Machine-learning estimates for materials that may not exist (not calculations)

## SrBe8CoO16 in P-1
ML-r2SCAN+U results
ΔHf: -2.18 eV atom⁻¹

## K2CaSiS4 in P21212
ML-HSE06 hybrid DFT results
ΔHf: -1.48 eV atom⁻¹

## Nb2Mg12N3 in P-3m1
ML-DFT (PBEsol) results
ΔHf: -0.47 eV atom⁻¹

## Pt4CuSi3 in Pmm2
ML-r2SCAN meta-GGA results
ΔHf: -0.60 eV atom⁻¹